Surrogate-model predictions

At the ML-hybrid DFT (HSE06) level, interstitial iron adjacent to a native oxygen interstitial in baddeleyite-type hafnia (remark: shallow levels aren't counted) shows a (2+/+) double donor level above the valence band of 1.75 eV.